Estimates, from a fitted model

# ML-estimated volume per atom [Å³/atom]; ML-estimated shear modulus [gigapascals]
LiTi6Si6: 14.87 94
Co3Sb4H20C4N2O12: 10.36 12.4
Ta₂Cu₃PbBr₂O₈: 15.64 31.8
Ca₃PBr₃: 29.0 23.6
ZnV₂Ni₂S₈: 17.55 33.4
SrSnMo₃: 20.7 53
MnAgHC7O5F2: 13.01 11.3
Ca3Zn2As4: 22.5 36.4
V₂CdC: 13.15 89
LaAgTeS: 26.5 23.5
EuPdTe: 25.5 27.1
RbSbHBrO₃: 18.79 15.1
GdPb₂: 28.4 23.3
Sb₂SiSeY₄ (P2₁/c): 26.7 43.0
Sm₃B(SeO)₃: 19.29 32.7
VH₆NO₈ (P2₁/c): 9.77 10.1
Sr2FeAlO5: 13.11 61
Eu₈C₄O₉N₇: 14.19 39.0
V₅H₉: 6.54 72
SrNi₂SbPdF₇: 13.94 28.2
Ge3Te2P6O20F10: 13.66 22.1
Cs₃Zr₃AsSe₉: 31.3 13.8
PS₂ (C2): 24.0 9.0
Fe₂Mn: 12.10 81
Sb₃Mo₂: 21.2 63
Yb2Al10Ru3: 16.22 68
BaCaAs₀.₀₁P₁.₉₉H₂O₈: 12.10 33.8
F₃C₂: 12.96 3.28
Al₃SiS₂N₃: 13.93 68
PrCH2As2O6: 13.06 20.2
Be13S: 8.77 123
Ba₃SO: 31.5 17.3